Properties predicted by machine learning for real and hypothetical materials (not first-principles results).

crystal & symmetry & case & functional & ionization potential [eV] \\
\hline
FeO(PO4) & Pnma & (101) surface & ML-r²SCAN & 7.43 \\
Cs$_{2}$HfSnS$_{4}$ & Pbcm, #57 & (100) surface plane & ML-r²SCAN+rVV10 & 3.78 \\
Sr2AcAlO5 & I4/mcm & (101) surface & ML-r²SCAN & 4.80 \\
SrLa$_{2}$Te$_{2}$Se$_{2}$ & I$\bar{4}$2d, #122 & (102) surface plane & ML-r²SCAN+rVV10 & 4.93 \\
Ba3Sr2Mg5Si5 & Pnma & (100) surface & ML-r²SCAN & 2.06 \\
silver metatitanate & Cmc2$_{1}$, #36 & (100) surface plane & ML-r²SCAN & 5.86 \\
RbSbTe$_{2}$ & R$\bar{3}$m, #166 & (10$\bar{1}$4) surface plane & ML-r²SCAN+rVV10 & 4.35 \\
LiBaAs & Pnma, #62 & (210) surface plane & ML-r²SCAN & 3.48 \\
Sr$_{2}$PI & R$\bar{3}$m, #166 & (0001) surface plane & ML-r²SCAN & 4.98 \\
NH$_{4}$GeBO$_{4}$ & Pna2$_{1}$, #33 & (100) surface plane & ML-r²SCAN & 6.79 \\
ZrAsS$_{3}$ & C2/m, #12 & (001) surface plane & ML-r²SCAN+rVV10 & 5.69 \\
Ca$_{3}$Ga$_{3}$N$_{5}$ & P2/m, #10 & (001) surface plane & ML-r²SCAN & 3.26 \\
Cs2NiS2 & I4/mmm & (110) surface & ML-r²SCAN+U & 4.16 \\
NbTa$_{2}$B$_{3}$O$_{12}$ & P$\bar{1}$, #2 & (10$\bar{1}$) surface plane & ML-r²SCAN & 7.50 \\
Cs$_{4}$Zn$_{3}$F$_{10}$ & Cmce, #64 & (010) surface plane & ML-r²SCAN & 5.82 \\
Sr$_{2}$ZnN$_{2}$ & I4/mmm, #139 & (110) surface plane & ML-r²SCAN & 3.25 \\
Na$_{21}$MgCd$_{5}$As$_{4}$N$_{7}$ & P6$_{3}$/mmc, #194 & (0001) surface plane & ML-r²SCAN & 2.55 \\
CaSi2O5 & Pbam & (100) surface & ML-r²SCAN & 6.67 \\
Ca2TeF2 & I4/mmm & (001) surface & ML-r²SCAN & 6.19 \\
Bi2(SeO3)2(SeO4) & C2/c & (110) surface & ML-r²SCAN & 7.17 \\
RbTlB$_{2}$Br$_{8}$ & R$\bar{3}$, #148 & (0001) surface plane & ML-r²SCAN+rVV10 & 6.84 \\
Mg2LaIn3Se8 & C2/m & (001) surface & ML-r²SCAN & 6.06 \\
Tl$_{3}$AuTeSe & I2$_{1}$3, #199 & (100) surface plane & ML-r²SCAN+rVV10 & 4.41 \\
SrScMgTaO6 & P21 & (001) surface & ML-r²SCAN & 5.16 \\